Estimated by a model fitted to DFT

polar orthorhombic HfO2, Cd on Hf's site next to O on Hf's site; surrogate HSE06; binding energy (positive if they attract) (Cd_Hf(-2) + O_Hf(-1) → Cd_Hf–O_Hf(-3)) 0.29 eV